Properties predicted by machine learning for real and hypothetical materials.

Al2V2InSn2Au6 [P-62m]; ML-DFT (r2SCAN); absorptive part ε2 of the complex permittivity for 633 nm light 25.0